Provenance: each value below was estimated by a machine-learned model emulating the named method, and none was calculated or measured. Some random noise has been added.

The table lists the ML-predicted r2SCAN solute segregation energy (energy with the dopant at its preferred interface site less that with it in the semiconductor) for interstitial Ru at the plane of contact between amorphous Nb2O5 and Si(001) (remark: an idealized interface; a learned potential made the glass) as -1.1 eV.
Modelling C at an interstitial site located at the Si(001)/Au3Cu boundary (remark: an idealized interface) with ML-predicted r2SCAN, one finds that the dopant segregation energy (positive if the dopant prefers the semiconductor interior to every interface site) is -1.4 eV.
This section concerns one Au atom in an interstitial position at the boundary between Si(110) and a film of Er (remark: an idealized interface), whose dopant segregation energy in ML-predicted r2SCAN is -3.42 eV.
The ML-predicted r2SCAN number for the interface segregation energy of Se on the Si sublattice at the junction of Pt2Ge and Si(001) (remark: an idealized interface) is about -1.9 eV.
